# ML estimates for possibly hypothetical materials (not first-principles results)

At the ML-r2SCAN+rVV10 level, monoclinic Ba1 S2 Sn1 [P2₁/m, monoclinic] (temperature: 300) shows an isotope-pure κph at room temperature, averaged over directions (BTE, r2SCAN) of 1.5 W/(m K). At the ML-DFT-r2SCAN level, NaGaP2 [P21] (temperature: 300) shows an isotope-pure κph at room temperature, averaged over directions (BTE, r2SCAN) of 2.7 W/(m K).